Estimates for ideal, clean interfaces

At the ML-predicted r²SCAN+rVV10 level, NbN(100) [Fm-3m] grown on LiGa(110) [Fd-3m] shows a work of separation of 1.55 J/m².
At the ML-predicted r²SCAN+rVV10 level, Cmc21 Rb2S3(100) on P21/m HfSe3(001) shows a work of separation of 0.26 J/m².